Values estimated by a neural network for materials that may not exist.

Compound	Method	Remark	W_sep [J m⁻²]
NdOBr(001) on LaSb(100)	ML-r2SCAN+rVV10	this method failed a lab check	0.33
TaON(100) on cubic CuI(110)	ML-r2SCAN+rVV10	this method failed a lab check	0.42
P4/mmm MnAl(201) on Fd-3m Ge(100)	ML-r2SCAN+rVV10	this method failed a lab check	2.24
LaSn₃(110) on AgInS₂(110), fit 2	ML-r2SCAN+rVV10	this method failed a lab check	1.15
P63/mmc Dy(10-11) on Fm-3m LiI(100)	ML-r2SCAN+rVV10	this method failed a lab check	0.66
P63/mmc BN(0001) on I41/amd BaCu2O2(001)	ML-r2SCAN+rVV10	this method failed a lab check	0.40
LiI(100) on Ca₂Si(001)	ML-r2SCAN+rVV10	this method failed a lab check	0.58
RbLaSe₂(101̄4) on LaMg₂(100)	ML-r2SCAN+rVV10	this method failed a lab check	0.91
PtTe(0001) on NbRuSb(110)	ML-r2SCAN+rVV10	this method failed a lab check	1.40
ZrSi₂(021) on LaYO₃(100)	ML-r2SCAN+rVV10	this method failed a lab check	1.43
I4/mmm HfH2(101) on P4/nmm LaSF(001)	ML-r2SCAN+rVV10	this method failed a lab check	1.01
P63/mmc NbSe2(0001) on P21/c Pb2O3(10-1)	ML-r2SCAN+rVV10	this method failed a lab check	0.37
PdTe(101̄1) on CeO₂(110)	ML-r2SCAN+rVV10	this method failed a lab check	0.75
MoO₃(100) on Cd₂GeAs₄(001)	ML-r2SCAN+rVV10	this method failed a lab check	0.43
RuB₂(110) on Sr₃P₂O₈(0001)	ML-r2SCAN+rVV10	this method failed a lab check	0.48
CaHBr(001) on ScTe(101̄0)	ML-r2SCAN+rVV10	this method failed a lab check	0.19
ZrSi₂(021) on HfH₂(101)	ML-r2SCAN+rVV10	this method failed a lab check	2.29
BaSnF₆(112̄0) on cubic ZnS(110)	ML-r2SCAN+rVV10	this method failed a lab check	0.33
YF₃(010) on MgCu₂(111)	ML-r2SCAN+rVV10	this method failed a lab check	0.83
F-43m BP(111)B on R-3m TlBiS2(0001)	ML-r2SCAN+rVV10	this method failed a lab check	0.52
Pm-3m Ti3AlN(100) on P42/mnm IrO2(110)	ML-r2SCAN+rVV10	this method failed a lab check	5.00
CuAl(112̄) on GaP(110)	ML-r2SCAN+rVV10	this method failed a lab check	1.49
Fm-3m NbN(100) on Cmcm Al2TiO5(010)	ML-r2SCAN+rVV10	this method failed a lab check	1.36
Pm-3m ScAl3(111) on P6/mmm YSi2(10-10)	ML-r2SCAN+rVV10	this method failed a lab check	2.03
Ir(100) on TiC(100)	ML-r2SCAN+rVV10	this method failed a lab check	4.17
Na(110) on Mo₂B(001)	ML-r2SCAN+rVV10	this method failed a lab check	1.48
Pm-3m YPd3(111) on Pnma CaZrO3(100)	ML-r2SCAN+rVV10	this method failed a lab check	1.67
Ag(100) on CuCrO₂(11̄02)	ML-r2SCAN+rVV10	this method failed a lab check	1.13
P63/mmc WS2(0001) on P21 Te2O5(10-1), fit 3	ML-r2SCAN+rVV10	this method failed a lab check	0.24
AlInP₂(100) [zincblende (110)] on Bi₂In₄S₉(100)	ML-r2SCAN+rVV10	this method failed a lab check	0.75
cubic ZnS(100) on CaMoO₄(001)	ML-r2SCAN+rVV10	this method failed a lab check	0.81
TaSi₂(0001) on Ir(111)	ML-r2SCAN+rVV10	this method failed a lab check	5.72